Surrogate-model predictions

{"formula": "silicon-I", "case": "complex formed by interstitial manganese and interstitial chromium", "xc": "ML-predicted DFT-HSE06", "binding energy Eb (Cr_i[1+] + Mn_i[1+] -> (Cr_i–Mn_i)[2+], positive = bound) [eV]": 0.35}
{"formula": "beta-Ga2O3", "sg": "C2/m", "case": "La on Ga's site next to interstitial Fe", "xc": "ML-predicted DFT-HSE06", "binding energy Eb (Fermi level at the host's own trapped hole's level, positive = bound) [eV]": -0.17}
{"formula": "diamond-cubic germanium", "case": "complex formed by a substitutional rhenium impurity and a substitutional carbon impurity", "xc": "ML-estimated DFT-HSE06", "binding energy Eb (p-type limit, EF = Ev, positive = bound) [eV]": -0.07}
{"formula": "zinc-blende silicon carbide", "case": "complex formed by an antimony dopant on a carbon site and a phosphorus dopant on a silicon site", "xc": "ML-predicted DFT-HSE06", "binding energy Eb (neutral pair from neutral constituents, positive = bound) [eV]": -0.01}
{"formula": "monoclinic ZrO2", "sg": "P21/c", "case": "Ag on Zr's site next to interstitial H", "xc": "estimated DFT-HSE06", "binding energy Eb (neutral pair from neutral constituents, positive = bound) [eV]": 4.91}
{"formula": "wurtzite aluminum nitride", "case": "complex formed by a manganese dopant on an aluminum site and a magnesium dopant on an aluminum site", "xc": "surrogate DFT-HSE06", "binding energy Eb (n-type limit, EF = Ec, positive = bound) [eV]": -0.56}
{"formula": "2H-molybdenum disulphide", "case": "complex formed by a fluorine dopant on a sulfur site and a copper dopant on a molybdenum site", "xc": "surrogate DFT-HSE06", "binding energy Eb (Cu_Mo[1-] + F_S[1+] -> (Cu_Mo–F_S)[0], positive = bound) [eV]": 1.45}
{"formula": "anatase TiO2", "sg": "I41/amd", "case": "O on Ti's site next to a vacancy of Ti", "xc": "ML-estimated DFT-HSE06", "binding energy Eb (neutral pair from neutral constituents, positive = bound) [eV]": 0.9}
{"formula": "α-stannous oxide", "sg": "No. 129", "case": "complex formed by interstitial lithium and an antimony dopant on a tin site", "xc": "ML-estimated DFT-HSE06", "binding energy Eb (p-type limit, EF = Ev, positive = bound) [eV]": -0.18}
{"formula": "quartz (silicon dioxide)", "sg": "No. 154", "case": "complex formed by a rhenium dopant on a silicon site and a nitrogen dopant on an oxygen site", "xc": "ML-predicted DFT-HSE06", "binding energy Eb (N_O[0] + Re_Si[2+] -> (N_O–Re_Si)[2+], positive = bound) [eV]": 2.04}
{"formula": "bixbyite In2O3", "sg": "Ia-3", "case": "Ca on In's site next to Ti on In's site", "xc": "ML-estimated DFT-HSE06", "binding energy Eb (Ca_In[1+] + Ti_In[1+] -> (Ca_In–Ti_In)[2+], positive = bound) [eV]": 0.08}
{"formula": "baddeleyite-type hafnia", "case": "complex formed by interstitial carbon and a calcium dopant on a hafnium site", "xc": "surrogate DFT-HSE06", "binding energy Eb (EF = Ev + Eg/2, positive = bound) [eV]": 2.73}
{"formula": "theta-Al2O3", "sg": "C2/m", "case": "Mg on Al's site next to Mo on Al's site", "xc": "surrogate DFT-HSE06", "binding energy Eb (Mg_Al[1-] + Mo_Al[0] -> (Mg_Al–Mo_Al)[1-], positive = bound) [eV]": 0.08}
{"formula": "β-silicon nitride", "sg": "No. 176", "case": "complex formed by an yttrium dopant on a silicon site and a beryllium dopant on a silicon site", "xc": "surrogate DFT-HSE06", "binding energy Eb (Be_Si[1-] + Y_Si[0] -> (Be_Si–Y_Si)[1-], positive = bound) [eV]": 1.26}
{"formula": "ordered Hf0.5Zr0.5O2", "sg": "No. 7", "case": "complex formed by a rhenium dopant on a hafnium site and an iron dopant on a zirconium site, ordered mixed crystal", "xc": "estimated DFT-HSE06", "binding energy Eb (Fe_Zr[2-] + Re_Hf[2-] -> (Fe_Zr–Re_Hf)[4-], positive = bound) [eV]": -0.26}
{"formula": "cubic scandia", "case": "complex formed by a beryllium dopant on a scandium site and an arsenic dopant on an oxygen site", "xc": "ML-estimated DFT-HSE06", "binding energy Eb (As_O[5+] + Be_Sc[1+] -> (As_O–Be_Sc)[6+], positive = bound) [eV]": 3.13}